Estimated by a model fitted to DFT

Fm-3m cobalt (100) deposited on Cmcm titanium disilicide (001) / ML-estimated r²SCAN+rVV10 / work of separation W_sep: 4.2 J/m^2
Fm-3m aluminum (100) deposited on F-43m boron phosphide (110) / ML-estimated r²SCAN+rVV10 (remark: this method failed a lab check: work of separation) / work of separation W_sep: 1.8 J/m^2
Fddd titanium disilicide (001) deposited on I4/mcm dinickel boride (101) / ML-estimated r²SCAN+rVV10 / work of separation W_sep: 3.9 J/m^2
Ibam V6Si5 (110) deposited on I41/a hafnium germanate (103) / ML-estimated r²SCAN+rVV10 (remark: this method failed a lab check: work of separation) / work of separation W_sep: 2.4 J/m^2
Fm-3m HfN(100) on P4/nmm LaOF(100) / ML-estimated r²SCAN+rVV10 (remark: this method failed a lab check: work of separation) / work of separation W_sep: 1.2 J/m^2
Fm-3m Co2MnGa(100) on Pnma BiCuS2(001) / ML-estimated r²SCAN+rVV10 (remark: this method failed a lab check: work of separation) / work of separation W_sep: 2.1 J/m^2
I4/mmm VNi3(101) on I-4 ZnAl2Te4(100) / ML-estimated r²SCAN+rVV10 (remark: this method failed a lab check: work of separation) / work of separation W_sep: 2.2 J/m^2
P63/mcm Ti5Si3(10-10) on P4/mmm CoPt(100) / ML-estimated r²SCAN+rVV10 / work of separation W_sep: 5.2 J/m^2
magnesium fluoride (101) (rutile structure)/silver (111) interface / ML-estimated r²SCAN+rVV10 (remark: this method failed a lab check: a work of adhesion's change between two substrates) / work of separation W_sep: 0.4 J/m^2
P42/mnm ruthenium dioxide (101) deposited on P4/mbm Ta3B2 (111) / ML-estimated r²SCAN+rVV10 / work of separation W_sep: 4.6 J/m^2
Cmcm CaAg(010) on P42/mnm IrO2(101) / ML-estimated r²SCAN+rVV10 / work of separation W_sep: 2.5 J/m^2
ditantalum silicide (112) (CuAl2 structure)/indium (101) interface / ML-estimated r²SCAN+rVV10 (remark: this method has passed no lab check, and failed one on pairs that react) / work of separation W_sep: 2.3 J/m^2